These calculated values have been blurred a little, so none is exact.

For PbI2 on ZrS2 (remark: this method failed a lab check: barrier for holes), the hole barrier from the lower sheet into the upper expected from approximate r2SCAN+rVV10 with HSE06 band edges is -0.39 eV.
Note on WS₂/MgPSe₃ bilayer (remark: this method failed a lab check: barrier for holes): hole barrier from the lower sheet into the upper with approximate r2SCAN+rVV10 with HSE06 band edges is -0.31 eV.
For CaI2 on CH (remark: this method failed a lab check: barrier for holes), we find the approximate r2SCAN+rVV10 with HSE06 band edges hole barrier from the lower sheet into the upper to be 1.67 eV.
If approximate r2SCAN+rVV10 with HSE06 band edges is used for PbBi₂Te₄/ZrSeS bilayer (remark: this method failed a lab check: barrier for holes), the resulting hole barrier from the lower sheet into the upper is about -0.86 eV.
We consider WSe₂/In2Se3-oct bilayer (remark: unreliable, as it has next to no gap; this method failed a lab check: barrier for holes), for which the approximate r2SCAN+rVV10 with HSE06 band edges hole barrier from the lower sheet into the upper is -1.33 eV.
The value we adopt for the approximate r2SCAN+rVV10 with HSE06 band edges hole barrier from the lower sheet into the upper of BiOI/WSi₂N₄ bilayer (remark: this method failed a lab check: barrier for holes) is about 1.87 eV.
For the hole barrier from the lower sheet into the upper for PtTe₂/W₀.₂₅Mo₀.₇₅S₂ bilayer (remark: this method failed a lab check: barrier for holes), the approximate r2SCAN+rVV10 with HSE06 band edges value is -1.9 eV.
We consider CdI₂/Bi₂Te₂S bilayer (remark: this method failed a lab check: barrier for holes), for which the approximate r2SCAN+rVV10 with HSE06 band edges hole barrier from the lower sheet into the upper is 0.79 eV.
The approximate r2SCAN+rVV10 with HSE06 band edges data give the hole barrier from the lower sheet into the upper for BN/ZrNBr bilayer (remark: this method failed a lab check: barrier for holes) as about -0.32 eV.
Note on AlOCl/MgI₂ bilayer (remark: this method failed a lab check: barrier for holes): hole barrier from the lower sheet into the upper with approximate r2SCAN+rVV10 with HSE06 band edges is 2.2 eV.
For WTeSe/WS₂ bilayer (remark: this method failed a lab check: barrier for holes), the approximate r2SCAN+rVV10 with HSE06 band edges hole barrier from the lower sheet into the upper is -0.10 eV.
For reference, the approximate r2SCAN+rVV10 with HSE06 band edges hole barrier from the lower sheet into the upper for In2Se3-oct/SbI₃ bilayer (remark: this method failed a lab check: barrier for holes) is 0.59 eV.
Here the hole barrier from the lower sheet into the upper for BiTeBr/BiOBr bilayer (remark: this method failed a lab check: barrier for holes) is given by approximate r2SCAN+rVV10 with HSE06 band edges as -0.96 eV.
